{"compound": "Cc Ga2Se3(010) on P-1 HfZrO4(001) [baddeleyite (001)]", "method": "ML-r2SCAN+rVV10 with HSE06 band edges", "valence band offset E_v(film) − E_v(substrate) [eV]": 2.72}
{"compound": "Hf₂GaSi", "space_group": "Amm2", "method": "ML-r2SCAN", "bulk elastic modulus [GPa]": 146}
{"compound": "Ce₇NbNi₈BRb₇", "space_group": "Pm", "method": "ML-PBEsol", "bulk elastic modulus [GPa]": 17.7}
{"compound": "Ag₂In₂OS₃", "space_group": "C2", "system": "S vacancy defect, in the growth regime where the defect forms most readily", "method": "ML-r2SCAN with HSE06 band edges", "remark": "further charges may be stable", "midgap formation energy [eV]": 1.19}
{"compound": "amorphous B27N32H23Na18 at 2.786 g/cm³", "method": "ML-r2SCAN+rVV10", "remark": "a learned potential made the glass", "per-atom formation energy [eV/atom]": -0.53}
{"compound": "AgAlSnS₄", "space_group": "I4̄", "method": "ML-DD-r2SCANH with spin-orbit coupling", "estimated energy gap [eV]": 3.24}
{"compound": "GaAs (100) contacted by CuGa₂", "method": "ML-r2SCAN", "interfacial energy σ [J m⁻²]": 0.75}
{"compound": "In₂AsP (110) contacted by ScPt", "method": "ML-r2SCAN with HSE06 band edges", "remark": "this method failed a lab check", "Schottky barrier height for electrons [eV]": -0.20}
{"compound": "CsKPdS₂", "space_group": "Imm2", "method": "ML-r2SCAN+rVV10", "remark": "without LO-TO splitting", "highest-frequency Γ mode without LO–TO splitting [1/cm]": 320}
{"compound": "Ba₄BiAsO", "space_group": "Cmcm", "method": "ML-HSE06", "estimated energy gap [eV]": 1.11}
{"compound": "amorphous W–Si (45 at.% W and 55 at.% Si)", "method": "ML-r2SCAN", "remark": "a learned potential made the glass", "per-atom formation energy [eV/atom]": 0.09}
{"compound": "PbAl2Br8", "space_group": "I4mm", "method": "ML-r2SCAN+rVV10", "bulk elastic modulus [GPa]": 11.6}
{"compound": "RhTe₂/1L-GeS junction", "method": "ML-r2SCAN+rVV10", "work of separation without relaxation [J m⁻²]": 0.35}
{"compound": "Fd-3m LaRu2(111) on Fd-3m Ge(111), fit 2", "method": "ML-r2SCAN+rVV10", "remark": "this method failed a lab check", "work of separation W_sep [J m⁻²]": 2.63}
{"compound": "amorphous SiO₂/HfO₂ stack with an oxide layer whose cations are 75% barium and 25% lutetium", "method": "ML-r2SCAN", "remark": "a learned potential made the glass; this method failed a lab check; the HfO2 is largely crystalline", "ΔV_T [V]": -1.128}
{"compound": "Ni₂AlTaO₆", "space_group": "R3", "method": "ML-HSE06", "ε_∞": 4.33}